Values estimated by a neural network (not simulated directly).

formula & space group & functional & estimated band gap Eg [eV] \\
\hline
Be2SnGeSb4 & I-4 & ML-hybrid DFT (HSE06) & 0.42 \\
BaMg3Ag & Fd-3m & ML-hybrid DFT (HSE06) & 0.00 \\
Sc5GaTe4 & I4/m & ML-hybrid DFT (HSE06) & 0.00 \\
Po2CF12 & P4/mmm & ML-hybrid DFT (HSE06) & 5.68 \\
Mg3ZnTe3S & C2/c & ML-DD-RSH-CAM with spin-orbit coupling & 3.27 \\
LaZn3As3 & Pnma & ML-DD-r2SCANH with spin-orbit coupling & 0.61 \\
Fe8O9(OH)6 & C2 & ML-HSE06+D3 & 3.23 \\
Sr5PtNb36O96 & Pm & ML-hybrid DFT (HSE06) & 2.45 \\
GaAl31N32 & P-43m & ML-hybrid DFT (HSE06) & 4.84 \\
Cs2VTe2Se & C2/m & ML-hybrid DFT (HSE06) & 1.88 \\
Ca3Sc2Hg6Te3S9 & R-3c & ML-hybrid DFT (HSE06) & 2.16 \\
Tl5Ce2F12 & C2/m & ML-hybrid DFT (HSE06) & 0.08 \\
Mg2ZnGe2S6 & C2/m & ML-GW (G₀W₀@r2SCAN) & 3.27 \\
BeCuTeO5 & C2/c & ML-hybrid DFT (HSE06) & 3.46 \\
Sn2SiO6 & C2/m & ML-hybrid DFT (HSE06) & 3.60 \\
Li2HgS2 & I4/mmm & ML-hybrid DFT (HSE06) & 2.74 \\